Calculated results with some random noise added

alpha-gallium mononitride, boron-vacancy pair (B_Ga–V_Ga) by approximate HSE06 hybrid DFT (remark: B_Ga–v_Ga can rearrange into a lower defect) => binding energy (positive if they attract) (B_Ga(0) + v_Ga(+1) → B_Ga–v_Ga(+1)) 0.35 eV
cubic yttrium sesquioxide [Ia-3], fluorine-zirconium pair (F_O–Zr_Y) by approximate HSE06 hybrid DFT => binding energy (positive if they attract) (F_O(+1) + Zr_Y(+1) → F_O–Zr_Y(+2)) -0.77 eV